Estimates from a network trained on simulations for known or invented materials (not simulated directly):

ML-DFT-HSE06 run on InSbO4 (P21/c), nitrogen atom occupying an oxygen lattice site (remark: further charges may be stable) finished: donor level (+/0) above Ev = 0.38 eV
ML-DFT-r2SCAN run on PaDyBe2N4 (P21) finished: ΔEf = -1.56 eV per atom
ML-DFT-HSE06 run on amorphous Si30.7Ta3.4O58N7.9 (remark: a learned potential made the glass) finished: estimated E_gap (incl. tail states) = 4.05 eV
ML-r²SCAN+rVV10 run on SrGeAs2 (C2/c), (20-1) slab finished: surface energy = 0.60 J/m²
ML-DFT-r2SCAN run on Rh2Sn on top of cadmium selenide (000-1) finished: interfacial energy = 0.74 J/m²
ML-r²SCAN+rVV10 run on ZrTeSe in bilayer form (remark: this method failed a lab check) finished: interfacial work of separation = 0.295 J/m²
ML-DFT-r2SCAN run on Ga8Si (P21/c), (001) slab finished: work function Φ = 4.31 eV
ML-DFT-r2SCAN run on GaAcO2Se (P21/m) finished: conduction-band effective mass = 0.35 m_0
ML-DFT-r2SCAN run on IrSrGe (P-6m2), (10-11) slab finished: surface energy = 0.95 J/m²
ML-r²SCAN+rVV10 run on bilayer CaBr2O4 (remark: this method failed a lab check) finished: interfacial work of separation = 0.364 J/m²
ML-r²SCAN with HSE06 band edges run on Na2PaUO6 (P21/c), Pa on Na's site, in the growth that favours it most (remark: further charges may be stable) finished: defect formation energy E^f for a mid-gap Fermi level = 0.88 eV
ML-r²SCAN with HSE06 band edges run on α-Mo3Bi2O12, fluorine atom occupying an oxygen lattice site (remark: further charges may be stable) finished: donor level (+/0) above Ev = 2.90 eV